ML-DFT (r2SCAN) predicts that amorphous Si82P15B3 oxide (remark: a learned potential made the glass) has a static relative permittivity ε_r of 3.93. ML-DFT (r2SCAN) gives amorphous tantalum bismuth oxide (Bi/(Ta+Bi) = 0.38) (remark: a learned potential made the glass) a static relative permittivity ε_r of 24.0. ML-DFT (r2SCAN) gives amorphous AlBON (26 at.% Al, 21.2 at.% B, 16.9 at.% O and 35.9 at.% N) (remark: a learned potential made the glass) a static relative permittivity ε_r of 8.3. ML-DFT (r2SCAN) predicts that amorphous aluminum germanium zirconium oxide (Ge/(Al+Ge+Zr) = 0.33, Zr/(Al+Ge+Zr) = 0.29) (remark: a learned potential made the glass) has a static relative permittivity ε_r of 11.9. ML-DFT (r2SCAN) gives amorphous silicon tantalum lanthanum oxide (Ta/(Si+Ta+La) = 0.21, La/(Si+Ta+La) = 0.18) (remark: a learned potential made the glass) a static relative permittivity ε_r of 8.9. ML-DFT (r2SCAN) gives amorphous BaNbON (23 at.% Ba, 18.1 at.% Nb, 40 at.% O and 18.8 at.% N) (remark: a learned potential made the glass) a static relative permittivity ε_r of 15.8. ML-DFT (r2SCAN) gives amorphous Se-Ge-Sb (18 at.% Ge and 12 at.% Sb, balance Se) (remark: a learned potential made the glass) a static relative permittivity ε_r of 11.4. ML-DFT (r2SCAN) gives amorphous Se-Hf-Ga (23 at.% Hf and 5 at.% Ga, balance Se) (remark: a learned potential made the glass) a static relative permittivity ε_r of 15.1.